{"formula": "Y8SiBi3Se4", "sg": "Pbcn", "xc": "ML-r²SCAN+rVV10", "plasma frequency ω_p [eV]": 3.29}
{"formula": "Mn2NiSi3", "sg": "P2_12_12_1", "xc": "ML-r²SCAN", "plasma frequency ω_p [eV]": 1.55}
{"formula": "ZrTiN", "sg": "C2/m", "xc": "ML-r²SCAN", "r2SCAN plasma frequency [eV]": 3.18}
{"formula": "AgRh2Si", "sg": "Fm-3m", "xc": "ML-r²SCAN", "r2SCAN plasma frequency [eV]": 5.55}
{"formula": "La3CuAg", "sg": "P4/mbm", "xc": "ML-r²SCAN", "plasma frequency ω_p [eV]": 3.07}
{"formula": "Ba3Sr8Ca", "sg": "P-31m", "xc": "ML-r²SCAN", "plasma frequency ω_p [eV]": 1.60}
{"formula": "CaNb2F11", "sg": "Ibam", "xc": "ML-r²SCAN", "plasma frequency ω_p [eV]": 0.38}
{"formula": "LuNi2Sn", "sg": "Fm-3m", "xc": "ML-r²SCAN", "plasma frequency ω_p [eV]": 4.50}